Estimates, from a fitted model

Each compound, then its ML-estimated hardness [gigapascals]
Ba0.99Pd0.08Se1.8S0.2 [P-3m1] is 1.7
Nb$_{5}$B$_{2}$Si is 19
Nb0.96Re0.04 is 1.6
B3Se4 is 3.1
Mg$_{3}$Al$_{2}$Si$_{6}$O$_{18}$ is 12
Ir$_{0.93}$Ni$_{0.0003}$Pt$_{0.0297}$Cu$_{0.01}$Te$_{1.98}$S$_{0.04}$Bi$_{0.01}$ is 2.4
MgSiSb$_{2}$ is 4.3
CeNbSW is 6.1